A machine-learned model estimated all of the following values to approximate the stated functional; they are not calculations or measurements. Some random noise has been added.

This section concerns the tantalum–sulfur complex (Taᵢ–S_Si) in zincblende Si₀.₅Ge₀.₅ (F4̄3m, cubic, an ordered alloy), whose pair binding energy (positive = bound) for neutral pair from neutral constituents in surrogate HSE06 is about 1.2 eV.
Surrogate HSE06 puts the pairing energy (positive if bound) for neutral defects for a nearest-neighbor F_i–Cr_i pair in α-Ge at 1.3 eV.
With the surrogate r2SCAN functional, the relaxed work of separation (impurity left on the energetically preferred surface) for Sn(100) deposited over titanium at 8.2 atoms per nm² on Mo-terminated Mo2B(001) (remark: not checked against measurements) works out to 2.62 J/m2.
Note that the surrogate HSE06 interstitial-to-cluster binding energy for diamond-cubic Ge (Fd-3m) containing one nitrogen atom in an interstitial position attached to the C4V cluster (remark: all defects neutral) is about 3.0 eV.
The entry for Feᵢ–Agᵢ in diamond cubic elemental silicon (Fd3̄m, no. 227) records the surrogate HSE06 association energy (neutral defects, positive = bound) as about 0.3 eV.
